Approximate values: calculated results with some random noise added.

With approximate r2SCAN, the lowest energy found relative to the nearest pair (charge +1, 4.5 Å apart) for a N–vacancy defect pair (N(O)–v(O)) in bixbyite In₂O₃ is about 0.55 eV.
The value we adopt for the approximate r2SCAN lowest energy found relative to the nearest pair (charge 0, 4.34 Å apart) of a Ge–Zn defect pair (Ge(Ga)–Zn(Ga)) in monoclinic Ga₂O₃ is 0.44 eV.
Turning to Lu on Hf's site next to Zr on Hf's site in monoclinic HfO2 (P21/c), the approximate r2SCAN lowest energy found relative to the nearest pair (charge -1, 4.54 Å apart) amounts to about -0.2 eV.
For a C–Sn defect pair (C(O)–Sn(Hf)) in monoclinic HfO₂ (P2₁/c), the approximate r2SCAN lowest energy found relative to the nearest pair (charge -2, 4.45 Å apart) is about 0.97 eV.
Note that the approximate r2SCAN lowest energy found relative to the nearest pair (charge 0, 4.74 Å apart) for an O–O defect pair (O(S)–O(S)) in 2H-WS₂ (P6₃/mmc) is 0.2 eV.
The lowest energy found relative to the nearest pair (charge 0, 3.73 Å apart) for In on Ga's site next to P on N's site in wurtzite GaN (P63mc), according to approximate r2SCAN, is -0.3 eV.
For a Mg–Si defect pair (Mg(Zn)–Si(Zn)) in wurtzite ZnO, the lowest energy found relative to the nearest pair (charge +2, 4.56 Å apart) at the approximate r2SCAN level of theory is about -0.32 eV.
At the approximate r2SCAN level, the lowest energy found relative to the nearest pair (charge +1, 3.56 Å apart) for an As–Ge defect pair (As(C)–Ge(C)) in cubic diamond (C) is -2.43 eV.
At the approximate r2SCAN level, the lowest energy found relative to the nearest pair (charge 0, 4.21 Å apart) for an Al–Na defect pair (Al(Mg)–Na(Mg)) in rock-salt MgO is about -0.08 eV.
